Surrogate-model predictions

ML-estimated HSE06 run on α-Al2O3 (space group R-3c), Ga occupying one Al site with La at a site normally held by Al as its nearest neighbour (remark: shallow levels aren't counted) finished: location of ε(+1/0) above the valence band edge = 0.87 eV
surrogate HSE06 run on monoclinic ZrO2 (space group P21/c), complex of In on the Zr site and a Fe interstitial finished: reaction energy gain for In_Zr(-1) + Fe_i(+2) → In_Zr–Fe_i(+1) = 0.74 eV
ML-HSE06 run on 3C-SiC (space group F-43m), Cl on C's site next to Te on Si's site finished: binding energy (positive if they attract) (Cl_C(+1) + Te_Si(+2) + e⁻ → Cl_C–Te_Si(+2)) = 0.4 eV
estimated HSE06 run on monoclinic HfO2, N interstitial directly beside a single Hf vacancy (remark: shallow levels aren't counted) finished: E(-2/-3) − E_VBM = 3.33 eV
estimated HSE06 run on β-Ga2O3 (space group C2/m), N in place of one O atom next to a Cu_i interstitial (remark: shallow levels aren't counted) finished: energy of the +3/+2 transition above the valence band top = 0.82 eV
ML-predicted HSE06 run on wurtzite AlN, one Sn atom in place of a host Al atom and the C-on-N substitution on neighbouring sites finished: fixed-charge binding energy for C_N(0) + Sn_Al(+1) → C_N–Sn_Al(+1) = 0.63 eV
surrogate HSE06 run on α-quartz SiO2, nearest-neighbor pair of a vacant Si site and Al substituting for Si (remark: shallow levels aren't counted) finished: thermodynamic charge transition level (-2/-3) from the valence band = 5.5 eV
ML-r2SCAN run on In2O3 (space group Ia-3), N on the O site paired with a O vacancy carrying total charge +3, bixbyite finished: diffusion barrier = 1.51 eV